Estimates for ideal, clean interfaces

Compound, Functional, Remark, Work of separation [J m-2]
orthorhombic SrSi6N8 (010)/β-Li3Sb (111), surrogate r²SCAN+rVV10, -, 1.22
hexagonal Ru (0001)/β-Li3Sb (111), surrogate r²SCAN+rVV10, this method failed a lab check: work of separation, 1.84
monoclinic Nb2Se (100)/cubic YZn (100), surrogate r²SCAN+rVV10, -, 2.28
hexagonal Mg (10-10)/zircon-type CaCrO4 (110), surrogate r²SCAN+rVV10, this method failed a lab check: work of separation, 1.9
tetragonal Ta2B (101)/cubic Ir (111), surrogate r²SCAN+rVV10, -, 5.53
Chevrel-phase Mo3Te4 (10-11)/cubic YMg (110), surrogate r²SCAN+rVV10, -, 1.89
cubic ThN (100)/rhombohedral Al2O3 (11-23), surrogate r²SCAN+rVV10, this method failed a lab check: work of separation, 2.33
Ni (001)/GaN (11−20), surrogate r²SCAN+rVV10, this method failed its lab check, 2.69
hexagonal Mg (0001)/hexagonal Dy (0001), surrogate r²SCAN+rVV10, -, 1.76
hexagonal Co (10-11)/cubic KCl (100), surrogate r²SCAN+rVV10, this method failed a lab check: work of separation, 0.6
Fe (110)/RuO2 (101), surrogate r²SCAN+rVV10, "this method has passed no lab check, and failed one on pairs that react", 3.77
body-centered cubic Na (110)/orthorhombic PtGe (001), surrogate r²SCAN+rVV10, -, 1.58
Rh (001)/CdF2 (111), surrogate r²SCAN+rVV10, this method failed a lab check: a work of adhesion's change between two substrates, 0.96
tetragonal FePt (001)/hexagonal TiB2 (0001), surrogate r²SCAN+rVV10, -, 6.04
TiN(001) on Ti5Si3(10−10) (Mn5Si3 structure), surrogate r²SCAN+rVV10, "this method has passed no lab check, and failed one on pairs that react", 1.9
Fm-3m Al(100) on I-4 Zr3Te(110), surrogate r²SCAN+rVV10, -, 3.57
orthorhombic perovskite NdRhO3 (100)/cubic CdF2 (110), surrogate r²SCAN+rVV10, -, 1.62
cubic RbF (100)/hexagonal InGaO3 (0001), surrogate r²SCAN+rVV10, -, 0.48
body-centered cubic Li (110)/orthorhombic NaAlF4 (010), surrogate r²SCAN+rVV10, this method failed a lab check: work of separation, 0.35
face-centered cubic Pb (110)/cubic NaBr (100), surrogate r²SCAN+rVV10, this method failed a lab check: work of separation, 0.25
cubic PtP2 (100)/tetragonal AlInAs2 (001) [zincblende (100)], surrogate r²SCAN+rVV10, -, 1.4
Fd-3m NdPt2(100) on Pnma Sr2Sn(001), surrogate r²SCAN+rVV10, this method failed a lab check: work of separation, 1.84
P6/mmm NbAu2(11-20) on P-6m2 TaN(11-20), surrogate r²SCAN+rVV10, -, 3.8
P6/mmm HfB2(11-20) on P41212 MgAs4(101), surrogate r²SCAN+rVV10, this method failed a lab check: work of separation, 1.95